ML estimates for possibly hypothetical materials.

With ML-r2SCAN meta-GGA, we obtain for crystalline ScWC₂/amorphous HfSiO₄ (remark: a learned potential made the glass; this method failed a lab check) an effective work function of 4.32 eV.